1. Ti2NbAlHgB3 (P-3m1): ML-DFT (r2SCAN) predicted band gap with SOC 0.0 eV